{"formula": "amorphous SiO2/HfO2 with an oxide layer of 50% Pr and 50% Zr", "xc": "ML-DFT (r2SCAN)", "remark": "a learned potential made the glass; this method failed a lab check; the HfO2 is largely crystalline", "threshold shift [V]": -0.373}
{"formula": "C32F30Si2", "sg": "P-3m1", "xc": "ML-r2SCAN+rVV10", "hole mass [m_e]": 4.2}
{"formula": "Bi₁₂Ir₄Ba", "sg": "No. 204", "case": "Ir vacancy migration, path: the easiest", "xc": "ML-r2SCAN on a learned potential's paths", "migration barrier [eV]": 2.82}
{"formula": "In₈ZnCr₅", "sg": "No. 82", "xc": "ML-DFT (r2SCAN)", "plasma frequency [eV]": 2.12}
{"formula": "Zn₂Pd₇Sr₃", "sg": "No. 166", "xc": "ML-DFT (r2SCAN)", "shear modulus [GPa]": 37.5}
{"formula": "Al₄Y₂Sc", "sg": "No. 139", "xc": "ML-DFT (r2SCAN)", "predicted band gap [eV]": 0.00}
{"formula": "Ni₂Lu₂SrO₆", "sg": "No. 7", "xc": "ML-r2SCAN+U", "electron effective mass [electron masses]": 4.9}
{"formula": "Re(0001) on NaF(001) (rock salt structure)", "xc": "ML-r2SCAN+rVV10 with HSE06 band edges", "electron barrier [eV]": 4.17}
{"formula": "Ir₃Mo on an a-ZrO₂ substrate", "xc": "ML-DFT (r2SCAN)", "remark": "a learned potential made the glass; this method failed a lab check", "effective work function [eV]": 4.62}
{"formula": "AlIn₇As₈", "sg": "No. 156", "xc": "ML-r2SCAN+rVV10", "hole mass [m_e]": 0.51}
{"formula": "InEuN", "sg": "No. 63", "xc": "ML-DFT (r2SCAN)", "shear modulus [GPa]": 44.2}
{"formula": "Sc₆BiS₄", "sg": "No. 194", "xc": "ML-DFT (r2SCAN)", "formation energy [eV per atom]": -1.67}
{"formula": "CdGeN2", "sg": "I-42d", "xc": "ML-r2SCAN and HSE06", "electronic permittivity": 5.73}
{"formula": "CdAg₂SiS₄", "sg": "No. 7", "case": "neutral S vacancy, S-rich regime", "xc": "ML-r2SCANh", "formation energy [eV]": 2.47}
{"formula": "Rb3Ag3As2", "sg": "R-3m", "case": "interstitial As", "xc": "ML-hybrid DFT (HSE06)", "remark": "further charges may be stable", "transition level above valence band (0/-1) [eV]": 1.14}
{"formula": "Ru₅V₂ZrB₂", "sg": "No. 127", "xc": "ML-DFT (r2SCAN)", "shear modulus [GPa]": 147}
{"formula": "RhWTi₃", "sg": "No. 63", "xc": "ML-DFT (r2SCAN)", "shear modulus [GPa]": 77}
{"formula": "Cr₆SrGe₆ (001)", "sg": "No. 38", "xc": "ML-DFT (r2SCAN)", "surface energy [J/m²]": 1.07}
{"formula": "TiZrSr₂O₆", "sg": "No. 14", "xc": "ML-DFT (r2SCAN)", "shear modulus [GPa]": 95}
{"formula": "Ag₃Ti₃LiRb₂F₁₈", "sg": "No. 8", "xc": "ML-r2SCAN+rVV10", "electron effective mass [electron masses]": 24.1}
{"formula": "PtCaSi", "sg": "No. 198", "case": "pair of Pt_Si and Si_Pt antisite defects, charge: 0", "xc": "ML-DFT (r2SCAN)", "energy to exchange two nearby atoms [eV]": 2.36}
{"formula": "BiGaSeCl4", "sg": "I-4", "xc": "ML-r2SCAN+rVV10", "bulk modulus [GPa]": 16.5}
{"formula": "Si₄Sn₃Bi₂Se₈", "sg": "No. 166", "xc": "ML-r2SCAN+rVV10", "shear modulus [GPa]": 18.5}
{"formula": "Ga₃Ti on an a-SiO₂ substrate", "xc": "ML-DFT (r2SCAN)", "remark": "a learned potential made the glass", "unrelaxed work of separation [J/m²]": 0.22}
{"formula": "La₄CaSb₅", "sg": "No. 71", "xc": "ML-r2SCAN+rVV10", "shear modulus [GPa]": 22.8}
{"formula": "Al₃Pd₂Y", "sg": "No. 123", "xc": "ML-DFT (r2SCAN)", "predicted band gap [eV]": 0.00}
{"formula": "BiAgSr", "sg": "No. 194", "xc": "ML-r2SCAN+rVV10", "formation energy [eV per atom]": -0.70}
{"formula": "IrK₂Rb₃O₆ (001)", "sg": "No. 12", "xc": "ML-DFT (r2SCAN)", "surface energy [J/m²]": 0.37}
{"formula": "AlMg₂Nd₂ (001)", "sg": "No. 71", "xc": "ML-DFT (r2SCAN)", "work function [eV]": 2.58}
{"formula": "TaLaSi₃", "sg": "No. 194", "case": "neutral Ta vacancy, Ta-rich regime", "xc": "ML-DFT (r2SCAN)", "formation energy [eV]": 2.65}
{"formula": "strontium metaborate (001)", "sg": "No. 5", "case": "from the bulk band edges", "xc": "ML-r2SCAN+rVV10", "ionization energy [eV]": 6.30}
{"formula": "glassy tantalum titanium aluminum oxide (Ta₀.₅₂Ti₀.₄₁Al₀.₀₇O₂.₂₂₅)", "xc": "ML-r2SCAN+rVV10", "remark": "a learned potential made the glass", "Young's modulus [GPa]": 100}